# Machine-learning estimates for known or invented materials (not first-principles results)

- PtSb/InAs(001): ML-r2SCAN interfacial energy γ 0.61 J/m^2
- ZrCu5/AlN(0001): ML-r2SCAN interfacial energy γ 1.68 J/m^2
- Zr5Pb3/GaN(000-1): ML-r2SCAN interfacial energy γ 0.30 J/m^2
- Yb on AlSb(001): ML-r2SCAN interfacial energy γ -1.80 J/m^2